Approximate values: calculated results with some random noise added.

The approximate r²SCAN prediction for the segregation energy (from the interior of Si0.75Ge0.25) of F_i at the Si0.75Ge0.25/Si(110) heterointerface (1.19×10¹⁴ per cm²) (remark: the alloy is an ordered stand-in) is -0.03 eV.
The table lists the approximate HSE segregation energy (from the interior of Ge) for C in place of Ge or Si at the interface of Ge on Si0.25Ge0.75(001) (1.59×10¹⁴ per cm²) (remark: the alloy is an ordered stand-in) as -0.19 eV.
The segregation energy (from the interior of Ge) that approximate r²SCAN assigns to interstitial Br at the Ge/Si(110) interface (0.8×10¹⁴ per cm²) (remark: another sort of site lies lower) is 0.0 eV.
The predicted segregation energy (from the interior of InP) for Mg in place of Ga or In at the interface of In0.5Ga0.5As on InP(001) (1.43×10¹⁴ per cm²), using approximate r²SCAN, is -0.01 eV.
For the segregation energy (from the interior of In0.5Ga0.5As) of substitutional Sn on the Ga or In site at the In0.5Ga0.5As/InP(001) heterointerface (0.72×10¹⁴ per cm²), approximate r²SCAN yields 0.02 eV.
For the segregation energy (from the interior of GaN) for substitutional Sn on the Al or Ga site at the AlN/GaN(0001) heterointerface (2.85×10¹⁴ per cm²), the approximate r²SCAN value is 0.2 eV.
Modelling H as an interstitial at the interface of Si0.5Ge0.5 on Ge(001) (0.78×10¹⁴ per cm²) (remark: the alloy is an ordered stand-in) with approximate r²SCAN, one finds that the segregation energy (from the interior of Si0.5Ge0.5) is about 0.1 eV.
In the approximate r²SCAN description of Al in place of Ga or In at the interface of In0.25Ga0.75N on GaN(0001) (2.85×10¹⁴ per cm²), the segregation energy (from the interior of In0.25Ga0.75N) is 0.1 eV.
In the case of substitutional Sn on the Al or Ga site at the AlN/GaN(0001) heterointerface (0.71×10¹⁴ per cm²), the segregation energy (from the interior of AlN) from approximate r²SCAN is about -0.18 eV.
